Machine-learning estimates, not calculations

When Pt₅Se₄ (001) covered by nickel carbide (011̄2) is calculated with ML-estimated r2SCAN+rVV10, the work of separation is 2.6 J/m².

We ran ML-estimated r2SCAN+rVV10 on vanadium phosphide (101̄0) covered by Ta₄N₅ (001) and found that its work of separation is 1.4 J/m².

When germanium difluoride (011) covered by ruthenium (101̄0) is calculated with ML-estimated r2SCAN+rVV10 (remark: this method failed a lab check: work of separation), the work of separation is 1.4 J/m².

When Im-3m W(111) on P42/n Ag4SiO4(101) is calculated with ML-estimated r2SCAN+rVV10 (remark: this method failed a lab check: work of separation), the work of separation is 3.6 J/m².